Surrogate-model predictions

| formula | system | method | remark | result |
|---|---|---|---|---|
| A-type La2O3 | complex of substitutional Al on the La sublattice and Si replacing a La atom | ML-estimated HSE06 | shallow levels aren't counted | transition level below conduction band (+1/-1) 0.66 eV |
| polar orthorhombic HfO2 | first-neighbour pair formed by Re occupying one Hf site and Al substituting for Hf | ML-estimated HSE06 | shallow levels aren't counted | transition level below conduction band (-3/-4) 0.77 eV |